Surrogate-model predictions

We ran ML-DFT-HSE06 on a defect pair of a tantalum-for-gallium substitution and a boron-for-gallium substitution in zinc-blende gallium arsenide (space group F-43m) and found that its pair binding energy for B_Ga⁰ + Ta_Ga⁰ -> (B_Ga–Ta_Ga)⁰ (energy cost of separating the pair) is 0.09 eV.
When a defect pair of oxygen at an interstitial site and an iodine-for-nitrogen substitution in β-silicon nitride (space group P63/m) is calculated with estimated DFT-HSE06 (remark: shallow levels aren't counted), the Ec − ε(0/−2) is 1.09 eV.
When migration of the sulfur interstitial in Sc2O3 (scandium oxide) (space group Ia-3) (bixbyite, 2+ charge state) is calculated with surrogate DFT-HSE06, the migration barrier is 1.67 eV.
When a defect pair of lithium at an interstitial site and fluorine at an interstitial site in alpha-quartz silica is calculated with ML-predicted DFT-HSE06 (remark: shallow levels aren't counted), the ε(0/−2) − Ev is 7.61 eV.